Compound, Space group, System, Theory, Remark, Result
Zn2Sn2As3P, C2, "Mn on Sn's site, in the growth that favours it most", ML-r²SCAN+rVV10 with HSE06 band edges, further charges may be stable, formation energy with Fermi level in mid gap 1.02 eV
Ba15Am2Nb3N20, Cmmm, -, ML-HSE06 hybrid DFT, -, estimated band gap 0.46 eV